Estimates from a network trained on simulations for known or invented materials.

1. Sc₃GeC (Cmcm, no. 63), Sc vacancy migration, path: the easiest: ML-r2SCAN on a learned potential's paths migration barrier 1.44 eV
2. Ca2Ni3Ge (R-3m), neutral Ni vacancy, Ni-rich: ML-DFT (r2SCAN) formation energy 0.85 eV